Predictions of a model fitted to DFT for possibly hypothetical materials (not calculations)

ML-r2SCAN + spin-orbit coupling gives Cs₃Rb₃Zn₄Cl₁₄ in Pnn2 a r2SCAN+SOC band gap of 4.77 eV.